| Formula | Method | Electron barrier [eV] |
|---|---|---|
| Na(110) bonded to Mg2SiO4(100) (olivine structure) | ML-r2SCAN+rVV10 with HSE06 band edges | 1.93 |
| Ru(0001) bonded to LaAlO3(10−14) (rhombohedral perovskite structure) | ML-r2SCAN+rVV10 with HSE06 band edges | 1.75 |
| Cu(001) bonded to BAs(110) (zinc blende structure) | ML-r2SCAN+rVV10 with HSE06 band edges | 1.50 |
| Hf(0001) bonded to Ta2O5(110) (B-type pentoxide structure) | ML-r2SCAN+rVV10 with HSE06 band edges | 0.58 |
| Ce(001) bonded to HfO2(001) (tetragonal zirconia structure) | ML-r2SCAN+rVV10 with HSE06 band edges | 1.35 |
| Os(0001) on ZnF2(110) (rutile structure) | ML-r2SCAN+rVV10 with HSE06 band edges | 1.96 |
| AgMg(110) bonded to Sr-terminated SrSnO3(010) (orthorhombic perovskite structure) | ML-r2SCAN+rVV10 with HSE06 band edges | 0.19 |
| W(110) on La2O3(0001) (A-type sesquioxide structure) | ML-r2SCAN+rVV10 with HSE06 band edges | 1.45 |
| Cr(110) on LaGaO3(010) (orthorhombic perovskite structure) | ML-r2SCAN+rVV10 with HSE06 band edges | 2.02 |
| Mg(0001) bonded to KCl(110) (rock salt structure) | ML-r2SCAN+rVV10 with HSE06 band edges | 2.11 |
| Sb(0001) bonded to Sr-terminated SrHfO3(010) (orthorhombic perovskite structure) | ML-r2SCAN+rVV10 with HSE06 band edges | 3.81 |
| Pt(111) bonded to Ca-terminated CaZrO3(010) (orthorhombic perovskite structure) | ML-r2SCAN+rVV10 with HSE06 band edges | 2.66 |
| Os(0001) bonded to SiO2(0001) (quartz structure) | ML-r2SCAN+rVV10 with HSE06 band edges | 3.21 |
| W(110) bonded to Sr-terminated SrSnO3(010) (orthorhombic perovskite structure) | ML-r2SCAN+rVV10 with HSE06 band edges | -0.17 |
| Ir(001) on BeAl2O4(101) (olivine structure) | ML-r2SCAN+rVV10 with HSE06 band edges | 4.94 |
| Cr(110) on CeO2(111) (fluorite structure) | ML-r2SCAN+rVV10 with HSE06 band edges | 0.61 |